Estimates, from a fitted model

Columns: ML-estimated Young's modulus [GPa]; ML-estimated coefficient of thermal conductivity [W/(m K)]; ML-estimated linear thermal expansivity [10⁻⁶/K]
NdBaSbO 71 1.71 14.0
orthorhombic Si0.6Te1.4O4 (Pbcn, No. 60) 81 2.71 12.0
Cr2Fe 262 11.6 10.9
Dy3P0.2Ta0.8O7 206 1.17 8.5
Ta0.61Fe0.39 266 9.9 7.6
MnN12H10O24 20.7 2.06 28.1
Mg2SbN3 162 17.0 5.6
hexagonal Hf3Ga (P6_3/mmc, No. 194) 155 11.7 8.3
LaHf3Be15 236 26.3 8.3
Ba3Zr2Se7 65 0.69 13.7
Sc0.92Al0.08 83 6.1 11.7
As2BaO7Sr 80 1.51 11.1
CaCo3Ge2 189 20.4 12.0
Sr2CdSb2 53 0.97 15.1
Ta0.54Ir0.003Pd0.297Si0.16 265 7.7 8.3
YbCo3C3 205 10.0 9.2
Cr0.2Mo0.8S2 99 27.9 8.5
Ti6MnSiC4 312 12.5 9.6
Nb0.64Mn2.36 213 8.8 13.9
Ce5B6 132 15.9 6.9
La1.45Yb1.55NbO7 180 1.43 8.9
Ta6Co7 270 8.6 8.2
MnRhCu2 158 38.7 13.2
NbMoCl 113 15.6 10.7